Within ML-r2SCAN meta-GGA, La2 O3 [Pbca] is found to have an E_f of -3.65 eV/atom.
Within ML-r²SCAN+rVV10, Rb2 Se3 Si1 [C2/m] is found to have a predicted band gap E_g of 2.47 eV.
Sn(100) on Si-terminated V3Si(111) was studied in ML-r²SCAN+rVV10 (remark: this method failed a lab check), where its interfacial cleavage energy equals 2.36 J/m².
amorphous Pb50Si33Hf17 oxide was studied in ML-r²SCAN with HSE06's shift (remark: a learned potential made the glass; this method failed a lab check), where its predicted Tauc optical gap equals 3.68 eV.
Within ML-r²SCAN+rVV10, Ge0.04Si0.01Te0.38S0.57 glass (remark: a learned potential made the glass) is found to have a density ρ of 3.86 g/cm^3.
Within ML-r2SCAN meta-GGA, Bi2 S1 Se2 [Pnma] is found to have a static dielectric constant of 72.
Within ML-r2SCAN meta-GGA, Ba1 O3 Se1 [R3m] (remark: without LO-TO splitting) is found to have a highest-frequency Γ mode without LO–TO splitting of 737 cm⁻¹.
F4 Ni3 O2 [P4_2/mnm] was studied in ML-r²SCAN+U and HSE06, where its static dielectric constant equals 5.93.